Learned estimates of DFT results

[ML-r2SCAN+rVV10] Ba2PdPt3Bi4 in P-6m2: estimated Eg = 0.00 eV